compound  symmetry  case  theory  remark  result
Sn(100) grown on ZnRh2O4(100)  -  -  ML-r2SCAN+rVV10  this method failed a lab check  work of separation (WoS) 2.54 J/m²
bcc W  -  dilute limit of Sn doping  ML-r2SCAN  -  impurity solution energy relative to its pure element 1.84 eV
Cl1 O5 Sb2 Ta1  P-1  -  ML-r2SCAN+D4  -  incompressibility 50.3 GPa
P42/mnm TiO2(100) on F-43m CdSe(110)  -  -  ML-r2SCAN+rVV10  this method failed a lab check  work of separation (WoS) 0.30 J/m²
Ac2 Se3  R-3c  temperature: 300  ML-r2SCAN  -  isotropic average of the lattice thermal conductivity tensor at 300 K without isotopic disorder (phonon Boltzmann equation, r2SCAN meta-GGA) 2.32 W/mK
GeSiSe3  P21/c  (001) surface  ML-r2SCAN+rVV10  -  E_vac − E_VBM 5.69 eV
CsKAuBi  Ama2  (110) surface, from the bulk band edges  ML-r2SCAN  -  E_vac − E_VBM 2.40 eV
Ba4AlC2S  P-6m2  -  ML-r2SCAN  -  estimated band-gap energy 0.00 eV
Ag2Bi2SeS3  C2  at 300 K  ML-r2SCAN  -  lattice thermal conductivity without isotope scattering 0.46 W/mK
F2 Ni1 O6 S2  P-3  T/K = 300  ML-r2SCAN+U+rVV10  -  lattice thermal conductivity without isotope scattering 2.67 W/mK
B1 Bi2 Ca4 Cs1 S4 Tl2  I41/a  -  ML-r2SCAN  -  high-frequency dielectric constant ε∞ (r2SCAN) 8.9
Ba1 Se1  Fm-3m  (100) face, from the bulk band edges  ML-r2SCAN+rVV10  -  E_vac − E_VBM 4.63 eV